Within ML-HSE06 on a learned potential's paths, Ga migration by the vacancy mechanism in Ga2(TeO3)Br2 [Pccn] (charge: 2, path: the easiest) is found to have a diffusion energy barrier of 1.20 eV.